These calculated values have been blurred a little, so none is exact

We ran approximate HSE06 on Ca on Hf's site next to Sr on Hf's site in monoclinic HfO2 [P21/c] (remark: the host may rearrange around Ca_Hf–Sr_Hf(-1); the host may rearrange around Ca_Hf(0)) and found that its E_bind for (Ca_Hf–Sr_Hf)⁻¹ formed from Ca_Hf⁰ + Sr_Hf⁻¹ (energy cost of separating the pair) is 0.99 eV. When a defect pair of an oxygen substitutional on nitrogen and the aluminum vacancy in w-aluminum nitride is calculated with approximate HSE06 (remark: v_Al can rearrange into a lower defect), the E_bind for (O_N–V_Al)⁻² formed from O_N⁺¹ + V_Al⁻³ (energy cost of separating the pair) is 2.94 eV. When bromine hopping between interstitial positions in SiC (silicon carbide) [P63mc, No. 186] (4H, -1 charge state) is calculated with approximate HSE06, the migration barrier in the (0 0 1) plane is 0.78 eV. When a defect pair of a nitrogen substitutional on oxygen and a scandium substitutional on zirconium in monoclinic zirconia [P21/c, No. 14] is calculated with approximate HSE06, the E_bind for Fermi energy at the conduction band edge (energy cost of separating the pair) is -0.18 eV. We ran approximate HSE06 on a defect pair of the aluminum vacancy and a hydrogen interstitial in α-alumina [R-3c, No. 167] and found that its (-1/-2) charge transition level above the VBM is 1.97 eV. We ran approximate HSE06 on a defect pair of a zinc substitutional on gallium and the gallium vacancy in wurtzite gallium nitride [P63mc, No. 186] (remark: Zn_Ga–v_Ga(+1) can rearrange into a lower defect; the host may rearrange around Zn_Ga–v_Ga(+1); Zn_Ga–v_Ga can rearrange into a lower defect) and found that its E_bind for (Zn_Ga–V_Ga)⁺¹ formed from Zn_Ga⁰ + V_Ga⁺¹ (energy cost of separating the pair) is 1.77 eV.